compound & functional & remark & unrelaxed work of separation [J m⁻²] \\
\hline
film of Tc₃Sn on a-SiO₂ & ML-r²SCAN & a learned potential made the glass & 0.2 \\
crystalline Ti on amorphous SiO2 & ML-r²SCAN & a learned potential made the glass & 3.6 \\
film of In₃Hf on a-ZrO₂, with 7 interfacial O atoms per nm² & ML-r²SCAN & a learned potential made the glass & 3.4 \\
crystalline NbAlN2 on amorphous Al2O3 with 4.5 O/nm² between them & ML-r²SCAN & a learned potential made the glass & 4.6 \\